| crystal | symmetry | case | method | remark | result |
|---|---|---|---|---|---|
| Ac2Yb2Ti2Pb3O13 | Pnma | at 300 K | ML-DFT (r2SCAN) | - | isotopically pure lattice thermal conductivity 1.44 W m⁻¹ K⁻¹ |
| I4/mmm SnF4(001) on Immm Na2PtO2(001), fit 2 | - | - | ML-r2SCAN+rVV10 with HSE06 band edges | - | valence band offset Ev(film) − Ev(substrate) -4.61 eV |
| Pb(111)/V2O5(001) stack | - | - | ML-r2SCAN+rVV10 | this method failed a lab check | work of separation 0.70 J m⁻² |
| ZrO2 covered by TiN | - | - | ML-DFT (r2SCAN) | a learned potential made the glass | work of adhesion Wad for rigid separation 2.34 J m⁻² |